an ML model of a learned potential gives amorphous As14Si5Se75S6 a density (d) of 3.87 g/cm^3. an ML model of a learned potential gives amorphous Sb87Nb13 oxide a density (d) of 4.48 g/cm^3.